These notes report only estimates from a machine-learned model of what the named methods would give, not calculations or measurements. Some random noise has been added.

The interface segregation energy for Li at an interstitial site at the junction of Ag (fcc) and Ge (100) (remark: an idealized interface), according to estimated r2SCAN, is -0.6 eV.
With estimated r2SCAN, the segregation energy for the vanadium interstitial at the interface between Yb₃Ge₅ and Si (111) (remark: an idealized interface) is about -0.6 eV.
Density functional theory with estimated r2SCAN puts the solute segregation energy (energy with the dopant at its preferred interface site less that with it in the semiconductor) for substitutional S on the Si site placed at the Rh₂Ge (Co2Si type)-on-Si (100) interface (remark: an idealized interface) at -2.1 eV.
Evaluating the interface segregation energy (referenced to the dopant inside the semiconductor, negative if the best interface site attracts it) for Na (bcc) on SiGe (110) with a single Zn interstitial at the interface (remark: an idealized interface) with estimated r2SCAN gives about -2.0 eV.
For the interfacial dopant segregation energy of a single Ru interstitial located at the Si (110)/Er₃Si₅ boundary (remark: an idealized interface), estimated r2SCAN yields -2.9 eV.
The estimated r2SCAN energy of segregation (dopant at the optimal interface site minus dopant in the semiconductor) for a single Hf interstitial at the interface between BaSi and Ge (111) (remark: an idealized interface) is about -2.8 eV.
For the Co interstitial located at the Ge (100)/Zr₂Si (relaxed from COD 2310931) boundary (remark: an idealized interface), the segregation energy (minimum dopant energy over interface sites minus its energy within the semiconductor) at the estimated r2SCAN level of theory is about -2.6 eV.
Property: segregation energy (minimum dopant energy over interface sites minus its energy within the semiconductor); system: the Al-on-Si substitution where TaGe₂ meets Si (110) (remark: an idealized interface); estimated r2SCAN value: -1.4 eV.
The short answer is that the estimated r2SCAN segregation energy (best interface site versus semiconductor bulk, negative values favour pile-up) for substitutional As in the interfacial region of TaN/SiGe (110) (remark: an idealized interface) is about -1.61 eV.
When the Al_Si substitutional defect at an interface site in the Sc₂Pt (relaxed from COD 2106085)/Si (110) stack (remark: an idealized interface) is treated with estimated r2SCAN, the bulk-to-interface segregation energy is -1.0 eV.
Entry for Ta on Ge (100) with the Zr interstitial at the interface (remark: an idealized interface): estimated r2SCAN dopant segregation energy = -2.44 eV.
